compound  theory  remark  estimated Tauc gap [eV]
Ta–O–N glass (29.5 at.% Ta, 64.2 at.% O and 6.3 at.% N)  ML-r²SCAN with HSE06's shift  a learned potential made the glass; this method failed a lab check  4.07